{"compound": "GaP(111)B/bcc W(111)", "method": "ML-r2SCAN+rVV10", "remark": "this method failed a lab check", "work of separation [J m-2]": 4.3}